Crystal  Symmetry  Functional  Result
K2Hg2BiO6  P1  ML-r2SCAN meta-GGA  estimated E_gap with SO coupling 0.83 eV
Mg6CoCu2Ni3  P21/m  ML-r2SCAN meta-GGA  rms electron group velocity at EF 4.48 ×10⁵ m/s